# ML estimates for materials that may not exist (not first-principles results)

Zn0.9375Cd0.0625S0.6875Te0.3125/In0.375Ga0.625As0.5625P0.4375 interface grown on GaAs(001) by ML-HSE06+SOC (remark: this method failed a lab check) → electron barrier from the first layer into the second -0.26 eV
film of Pt(111) on BaF2(110) by ML-r²SCAN+rVV10 with HSE06 band edges → electron barrier 5.12 eV